Estimated by a model fitted to DFT

Formula, Functional, Remark, Result
orthorhombic Cu2ZnSiS4(110) with a tetragonal Sn(100) overlayer, ML-predicted r²SCAN+rVV10, this method failed a lab check: work of separation, ideal work of separation (W_sep) 0.4 J m⁻²
cubic HgF2(110) with a cubic Nb(110) overlayer, ML-predicted r²SCAN+rVV10, this method failed a lab check: work of separation, ideal work of separation (W_sep) 4.8 J m⁻²
orthorhombic Ca2GeO4(100) with a cubic MgO(100) overlayer, ML-predicted r²SCAN+rVV10, -, ideal work of separation (W_sep) 0.6 J m⁻²
cubic RhSi(100) with a hexagonal Hf5Si3(10-10) overlayer, ML-predicted r²SCAN+rVV10, -, ideal work of separation (W_sep) 4 J m⁻²
P4/mmm TiAl(110) on Fm-3m Rb2O(111), ML-predicted r²SCAN+rVV10, this method failed a lab check: work of separation, ideal work of separation (W_sep) 0.4 J m⁻²
Fd-3m LiZn(111) on P63/mmc Pt2B(0001), ML-predicted r²SCAN+rVV10, -, ideal work of separation (W_sep) 2.7 J m⁻²
cubic TmMg(100) with a tetragonal Pd4S(001) overlayer, ML-predicted r²SCAN+rVV10, -, ideal work of separation (W_sep) 4.7 J m⁻²
cubic BaTe(100) with a tetragonal SmSF(001) overlayer, ML-predicted r²SCAN+rVV10, -, ideal work of separation (W_sep) 0.3 J m⁻²
tetragonal NbIr(101) with a hexagonal BaAg5(0001) overlayer, ML-predicted r²SCAN+rVV10, -, ideal work of separation (W_sep) 2.6 J m⁻²
tetragonal TbVO4(110) with a tetragonal Ir3Si(101) overlayer, ML-predicted r²SCAN+rVV10, this method failed a lab check: work of separation, ideal work of separation (W_sep) 1.3 J m⁻²
orthorhombic HfGe2(021) with a hexagonal Cd(10-10) overlayer, ML-predicted r²SCAN+rVV10, -, ideal work of separation (W_sep) 1.2 J m⁻²
La(001) on top of Sc-terminated ScB2(0001), ML-predicted r²SCAN+rVV10, "this method has passed no lab check, and failed one on pairs that react", separation work 1.9 J m⁻²
tetragonal SnO(001) with a cubic HoHg(110) overlayer, ML-predicted r²SCAN+rVV10, this method failed a lab check: work of separation, ideal work of separation (W_sep) 1.2 J m⁻²
cubic ZrOS(100) with a cubic Pt(100) overlayer, ML-predicted r²SCAN+rVV10, this method failed a lab check: work of separation, ideal work of separation (W_sep) 2.6 J m⁻²
Fm-3m Pt(110) on Fm-3m Co2MnSi(211), ML-predicted r²SCAN+rVV10, -, ideal work of separation (W_sep) 5 J m⁻²
trigonal Ta2N(10-10) with a cubic ZrW2(110) overlayer, ML-predicted r²SCAN+rVV10, -, ideal work of separation (W_sep) 4.8 J m⁻²
Sc(0001) on ZnGa2O4(001) (spinel structure), ML-predicted r²SCAN+rVV10, this method failed a lab check: a work of adhesion's change between two substrates, separation work 3.2 J m⁻²
P4/mmm MnIr(112) on I-42d ZnSiAs2(110), ML-predicted r²SCAN+rVV10, this method failed a lab check: work of separation, ideal work of separation (W_sep) 2.6 J m⁻²
Pm-3m YPd3(100) on P4/mbm Mo3B2(201), ML-predicted r²SCAN+rVV10, -, ideal work of separation (W_sep) 3.7 J m⁻²
cubic VN(100) with a tetragonal BaNb4O6(001) overlayer, ML-predicted r²SCAN+rVV10, -, ideal work of separation (W_sep) 2 J m⁻²
tetragonal TaP(101) with an orthorhombic HfTe5(010) overlayer, ML-predicted r²SCAN+rVV10, -, ideal work of separation (W_sep) 0.8 J m⁻²
orthorhombic ZrGe(010) with a tetragonal FePd(101) overlayer, ML-predicted r²SCAN+rVV10, -, ideal work of separation (W_sep) 3 J m⁻²
C2/m TaAs2(10-1) on Pnnm PtGe2(110), ML-predicted r²SCAN+rVV10, -, ideal work of separation (W_sep) 1.2 J m⁻²
tetragonal AgInSe2(103) with a cubic Pt(100) overlayer, ML-predicted r²SCAN+rVV10, this method failed a lab check: work of separation, ideal work of separation (W_sep) 2.3 J m⁻²